Crystal  Functional  Remark  Formation energy [eV atom⁻¹]
amorphous As62Al38 oxide  ML-r²SCAN  a learned potential made the glass  -2.35